ML estimates (not simulated directly)

## amorphous SrHfON (32.9 at.% Sr, 14.8 at.% Hf, 31.9 at.% O and 20.4 at.% N)
ML-r2SCAN+rVV10 results
remark: a learned potential made the glass
elastic modulus: 65 GPa

## amorphous Ni51Sr31Hf18 oxide
ML-r2SCAN+rVV10 results
remark: a learned potential made the glass
elastic modulus: 78 GPa

## amorphous silicon germanium titanium boron oxide (Ge/(Si+Ge+Ti+B) = 0.24, Ti/(Si+Ge+Ti+B) = 0.17, B/(Si+Ge+Ti+B) = 0.06)
ML-r2SCAN+rVV10 results
remark: a learned potential made the glass
elastic modulus: 55 GPa

## amorphous yttrium tantalum oxide (Ta/(Y+Ta) = 0.26)
ML-r2SCAN+rVV10 results
remark: a learned potential made the glass
elastic modulus: 112 GPa